Predictions of a model fitted to DFT (not simulated directly):

Q: What does ML-DFT-r2SCAN give for tetragonal Bi2YO4Br in I4/mmm (T = 300 K)?
A: The lattice thermal conductivity κl in the absence of isotopic disorder is 6.9 W m-1 K-1.

Task: estimate the ML-DFT-r2SCAN result for triclinic Mg7Ba2F18 in P-1 (T = 300 K).
Answer: lattice thermal conductivity κl in the absence of isotopic disorder 2.52 W m-1 K-1

Task: estimate the ML-DFT-r2SCAN result for Cu2Sb2TeSe2S in P21 (at 300 K).
Answer: lattice thermal conductivity κl in the absence of isotopic disorder 1.61 W m-1 K-1

Task: estimate the ML-DFT-r2SCAN result for NaTlS2 in R-3m.
Answer: average lattice thermal conductivity κL at 300 K without isotope scattering (Boltzmann transport equation, r2SCAN) 1.56 W m-1 K-1

Q: What does ML-r²SCAN+rVV10 give for Sr4O3S in R-3m (at 300 K)?
A: The lattice thermal conductivity κl in the absence of isotopic disorder is 7.1 W m-1 K-1.

Q: What does ML-r²SCAN+rVV10 give for triclinic Hg3SnRb3KCl12 in P-1?
A: The average lattice thermal conductivity κL at 300 K without isotope scattering (Boltzmann transport equation, r2SCAN) is 0.302 W m-1 K-1.

Q: What does ML-DFT-r2SCAN give for CaGa2GeN4 in I-42m (temperature: 300)?
A: The average lattice thermal conductivity κL at 300 K without isotope scattering (Boltzmann transport equation, r2SCAN) is 26.1 W m-1 K-1.

Q: What does ML-DFT-r2SCAN give for trigonal ordered Mg0.5Hg0.5O in P3m1 (T = 300 K)?
A: The lattice thermal conductivity κl in the absence of isotopic disorder is 13.2 W m-1 K-1.

Q: What does ML-DFT-r2SCAN give for triclinic Ti3Hf2Ba3O13 in P-1?
A: The average lattice thermal conductivity κL at 300 K without isotope scattering (Boltzmann transport equation, r2SCAN) is 2.49 W m-1 K-1.

Q: What does ML-r²SCAN+rVV10 give for orthorhombic Li4NaRb8K3S8 in Ibam (temperature: 300)?
A: The average lattice thermal conductivity κL at 300 K without isotope scattering (Boltzmann transport equation, r2SCAN) is 0.92 W m-1 K-1.

Q: What does ML-DFT-r2SCAN give for trigonal CaBaGe2Te2O12 in P-3?
A: The average lattice thermal conductivity κL at 300 K without isotope scattering (Boltzmann transport equation, r2SCAN) is 7.2 W m-1 K-1.

Task: estimate the ML-r²SCAN+rVV10 result for triclinic BiBa6Sb2At3 in P-1 (temperature: 300).
Answer: average lattice thermal conductivity κL at 300 K without isotope scattering (Boltzmann transport equation, r2SCAN) 0.75 W m-1 K-1